Surrogate-model predictions

A missing O atom beside Ti on the Ge site in hexagonal GeO2 was studied in ML-predicted HSE06, where its binding energy (positive if they attract) (Ti_Ge(0) + v_O(0) → Ti_Ge–v_O(0)) equals -0.41 eV.
Within ML-estimated HSE06, the Cl_O-N_i pair in β-Ga2O3 is found to have a binding energy when E_F lies at mid-gap of -0.48 eV.
A nearest-neighbor pair of the Ga vacancy and In in place of one Ga atom in wurtzite GaN was studied in surrogate HSE06, where its energy lowering upon pairing, In_Ga(0) + v_Ga(-3) → In_Ga–v_Ga(-3) equals 0.09 eV.
Within ML-estimated HSE06, the As_N-Ta_Si pair in β-Si3N4 is found to have a binding energy (positive if they attract) (As_N(0) + Ta_Si(-1) → As_N–Ta_Si(-1)) of 1.01 eV.
Sb on Zr's site next to Ti on Zr's site in baddeleyite (ZrO2) was studied in surrogate HSE06, where its binding energy (positive if they attract) (Sb_Zr(+1) + Ti_Zr(+1) → Sb_Zr–Ti_Zr(+2)) equals 0.02 eV.
Within estimated HSE06, one As atom in place of a host Al atom immediately neighbouring Sb substituting for Al in wurtzite AlN is found to have a binding energy (positive if they attract) (Fermi level at the conduction band's bottom) of 0.72 eV.
Within ML-predicted HSE06, O substituting for N paired with P on the N site in BN (F-43m) is found to have a fixed-charge binding energy for O_N(-1) + P_N(0) → O_N–P_N(-1) of 0.74 eV.
Within surrogate DFT-HSE06, interstitial Cu next to interstitial vanadium (V, which isn't a vacancy) in diamond cubic Si (Fd-3m) is found to have an association energy (positive means attraction) for E_F at midgap of 0.18 eV.